{"compound": "46.7SiO₂-19.8La₂O₃-33.5SrO glass (mol%)", "method": "ML-r2SCAN", "remark": "a learned potential made the glass", "E_form [eV/atom]": -3.35}
{"compound": "SrB₂C₂", "space_group": "I4/mcm", "system": "carbon vacancy", "method": "ML-HSE06", "remark": "further charges may be stable", "(0/1−) CTL above the VBM [eV]": 1.14}
{"compound": "MoS₂ monolayer–Si₀.₄Ge₀.₆O₂ interface", "method": "ML-r2SCAN with hybrid band edges", "remark": "a learned potential made the glass; this method failed a lab check", "electron injection barrier [eV]": 1.63}
{"compound": "Ga₂Cu₅Sb₃Te₆S₄", "space_group": "P1̄", "method": "ML-r2SCAN", "electron effective mass m* [m_e]": 0.42}
{"compound": "ordered Mg₂Ge₀.₅Si₀.₅", "space_group": "P4/mmm", "method": "ML-r2SCAN", "remark": "without LO-TO splitting", "ω_max(Γ) [1/cm]": 314}
{"compound": "cubic InSb(110) covered by WC-type MoP(101̄0)", "method": "ML-r2SCAN+rVV10", "remark": "this method failed a lab check", "ideal work of separation [J m-2]": 0.96}
{"compound": "Ga₂O₃ (gallium oxide)", "space_group": "Pbcn", "system": "oxygen-site fluorine, at the allowed chemical potentials that minimize its formation energy", "method": "ML-r2SCAN with HSE06 band edges", "remark": "further charges may be stable", "E_form (EF at midgap) [eV]": -0.90}
{"compound": "ordered CuIn₀.₅Ga₀.₅O₂", "space_group": "P3̄m1", "system": "indium-site tin, at the allowed chemical potentials that minimize its formation energy", "method": "ML-r2SCAN with HSE06 band edges", "remark": "further charges may be stable", "E_form (EF at midgap) [eV]": 0.41}
{"compound": "SrY₂O₄ (strontium yttrium oxide)", "space_group": "P2₁/m", "method": "ML-PBEsol", "E_f [eV/atom]": -3.38}
{"compound": "C₁₇H₂₀N₂O", "space_group": "P1", "method": "ML-r2SCAN+U, with HSE06's ε∞", "static dielectric constant ε0": 3.65}
{"compound": "CdAl2Te4", "space_group": "I-4", "system": "Mg on Al's site", "method": "an ML model of the study of a defect (r2SCAN+rVV10, against HSE06's band edges, with one trapped carrier's self-interaction removed)", "remark": "further charges may be stable", "defect formation energy at mid-gap under the most favorable growth conditions [eV]": 0.17}
{"compound": "antimonene monolayer/Ir(111) interface", "method": "ML-r2SCAN+rVV10", "work of separation without relaxation [J m-2]": 1.92}
{"compound": "GaPF₆", "space_group": "R3̄", "method": "ML-r2SCAN", "bulk modulus B [GPa]": 15.8}
{"compound": "orthorhombic MgTi₂O₅(001) covered by orthorhombic CaTi₂O₄(001)", "method": "ML-r2SCAN+rVV10", "remark": "this method failed a lab check", "ideal work of separation [J m-2]": 1.91}
{"compound": "Sc-Ni-Ag compound Sc₂Ni₂Ag", "space_group": "P4/mbm", "system": "(210) surface", "method": "ML-r2SCAN", "work function [eV]": 3.71}
{"compound": "Re/InP(001) contact", "method": "ML-r2SCAN", "areal energy density of the interface [J m-2]": 0.95}
{"compound": "tetragonal NbAs(101)/tetragonal LaOF(101)", "method": "ML-r2SCAN+rVV10 with HSE06 band edges", "remark": "this method failed a lab check", "n-type SBH [eV]": 2.72}
{"compound": "amorphous Sc18Sb10Te56S16", "method": "ML-r2SCAN with HSE06's shift", "remark": "a learned potential made the glass; this method failed a lab check", "estimated optical band gap Eg from the Tauc plot [eV]": 0.91}
{"compound": "AlMo₅O₉ (aluminum molybdenum oxide)", "space_group": "P3̄", "method": "ML-HSE06", "rigidity modulus [GPa]": 77}
{"compound": "KSrP (potassium strontium phosphide)", "space_group": "Pnma", "system": "(101) surface", "method": "ML-r2SCAN", "ionization potential [eV]": 2.36}
{"compound": "Ta2VC3", "space_group": "C2/m", "method": "ML-LDA", "bulk modulus B [GPa]": 345}
{"compound": "h-BN monolayer/Pt(111) interface", "method": "ML-r2SCAN+rVV10 with HSE06 band edges", "remark": "this method failed a lab check", "n-type SBH [eV]": 3.94}
{"compound": "Hf4MoC5", "space_group": "I4/m", "method": "ML-r2SCAN", "bulk modulus B [GPa]": 266}
{"compound": "ZnGeP₁₄", "space_group": "Pnma", "method": "ML-r2SCAN", "effective mass of holes [m_e]": 1.23}
{"compound": "Ba-Mg-Ag-Zn compound BaMg₂Ag₄Zn", "space_group": "R3̄m", "system": "(0001) surface", "method": "ML-BEEF-vdW, on RPBE's structures", "adsorption energy ΔE_O calculated with the BEEF-vdW functional [eV]": -1.76}
{"compound": "Pd-Ba-Ga compound PdBa₂Ga", "space_group": "P4/mmm", "method": "ML-r2SCAN", "ρ(300 K) [uOhm cm]": 57}
{"compound": "Ni₂TiV₃(PO₄)₆", "space_group": "P1", "method": "ML-r2SCAN+U", "estimated energy band gap [eV]": 0.63}
{"compound": "LiBaBiCl₆ (lithium barium bismuth chloride)", "space_group": "P312", "method": "ML-HSE06", "estimated energy band gap [eV]": 4.96}
{"compound": "CrAs (chromium arsenide)", "space_group": "Cmcm", "system": "paired As-on-Cr and Cr-on-As antisites, charge: 0", "method": "ML-r2SCAN", "formation energy of a close antisite pair [eV]": 4.84}
{"compound": "Pd₃PtSe₈ (palladium platinum selenide)", "space_group": "R3̄m", "system": "(011̄8) surface", "method": "ML-r2SCAN+rVV10", "work function [eV]": 5.47}
{"compound": "Ge₂₀Se₆₈Te₁₂ glass", "method": "ML-r2SCAN+rVV10", "remark": "a learned potential made the glass", "E_form [eV/atom]": -0.09}
{"compound": "AgZnInSe3", "space_group": "Cm", "system": "In on Zn's site", "method": "ML-HSE06", "remark": "further charges may be stable", "(1+/0) CTL above the VBM [eV]": 0.93}